Compound; Functional; Barrier height Φ_Bn [eV]
Cr(110) on Zr-ended CaZrO3(010) (orthorhombic perovskite structure); ML-r2SCAN+rVV10 with HSE06 band edges; 1.64
Al (111) in contact with Si-terminated La₂SiO₅ (010); ML-r2SCAN+rVV10 with HSE06 band edges; 1.58
Pt3Sn(111) on Bi2O3(010) (bismite structure); ML-r2SCAN+rVV10 with HSE06 band edges; 1.60
RuAl (110) in contact with LiCl (001); ML-r2SCAN+rVV10 with HSE06 band edges; 3.77
Ta(110) on La2SiO5(−101) (X1 oxyorthosilicate structure); ML-r2SCAN+rVV10 with HSE06 band edges; 2.02
V(110) on SiO2(0001) (quartz structure); ML-r2SCAN+rVV10 with HSE06 band edges; 2.17
Al (001) in contact with LaScO₃ (001); ML-r2SCAN+rVV10 with HSE06 band edges; 1.67
Co (0001) in contact with MgF₂ (100); ML-r2SCAN+rVV10 with HSE06 band edges; 3.00
TiN (001) in contact with MgCO₃ (10−14); ML-r2SCAN+rVV10 with HSE06 band edges; 1.39
TiN (001) in contact with polar orthorhombic hafnia-structured ZrO₂ (210); ML-r2SCAN+rVV10 with HSE06 band edges; 1.27
NiAl (110) in contact with LaPO₄ (001); ML-r2SCAN+rVV10 with HSE06 band edges; 3.03
In (101) in contact with diamond-structured C (001); ML-r2SCAN+rVV10 with HSE06 band edges; 4.39
CuZn(110) on Si2N2O(010) (sinoite structure); ML-r2SCAN+rVV10 with HSE06 band edges; 4.20
Al3Sc(111) on AlPO4(10−12) (berlinite structure); ML-r2SCAN+rVV10 with HSE06 band edges; 2.42
Fe(110) on Sn-ended SrSnO3(010) (orthorhombic perovskite structure); ML-r2SCAN+rVV10 with HSE06 band edges; 0.58
Mo (110) in contact with MgCO₃ (10−14); ML-r2SCAN+rVV10 with HSE06 band edges; 2.32
CuZn (110) in contact with Sr-terminated SrHfO₃ (010); ML-r2SCAN+rVV10 with HSE06 band edges; 2.71
Hf (0001) in contact with TiO2-terminated SrTiO₃ (001); ML-r2SCAN+rVV10 with HSE06 band edges; -0.01
K (110) in contact with LiF (110); ML-r2SCAN+rVV10 with HSE06 band edges; 4.01
Ta (110) in contact with La-terminated La₂SiO₅ (010); ML-r2SCAN+rVV10 with HSE06 band edges; 1.79
CuZn(110) on PbF2(111) (fluorite structure); ML-r2SCAN+rVV10 with HSE06 band edges; 2.26
CuPd (110) in contact with quartz-structured GeO₂ (0001); ML-r2SCAN+rVV10 with HSE06 band edges; 0.48
Pt (111) in contact with Li₂O (110); ML-r2SCAN+rVV10 with HSE06 band edges; 4.21
Au (111) in contact with LaPO₄ (010); ML-r2SCAN+rVV10 with HSE06 band edges; 4.42
CoAl (110) in contact with LiF (110); ML-r2SCAN+rVV10 with HSE06 band edges; 5.65
K (110) in contact with CaZrO₃ (001); ML-r2SCAN+rVV10 with HSE06 band edges; 0.84
Au (111) in contact with Y₂Si₂O₇ (110); ML-r2SCAN+rVV10 with HSE06 band edges; 3.41
La (111) in contact with ZnAl₂O₄ (001); ML-r2SCAN+rVV10 with HSE06 band edges; 1.37
Re (0001) in contact with tetragonal zirconia-structured HfO₂ (001); ML-r2SCAN+rVV10 with HSE06 band edges; 2.01
Sb (0001) in contact with NaCl (001); ML-r2SCAN+rVV10 with HSE06 band edges; 3.45
Ni (001) in contact with Al₂SiO₅ (101); ML-r2SCAN+rVV10 with HSE06 band edges; 2.90
Ta (110) in contact with PbO (001); ML-r2SCAN+rVV10 with HSE06 band edges; 0.52